ML estimates (not calculations).

We ran ML-r²SCAN on ThSn4N3Cl3 (space group No. 82) and found that its vibrational free energy F_vib at T = 600 K is -151 meV/atom. We ran ML-r2SCAN+rVV10 on InFe2Pt3Se12 (space group No. 148) and found that its Debye temperature from the mean phonon frequency is 294 K.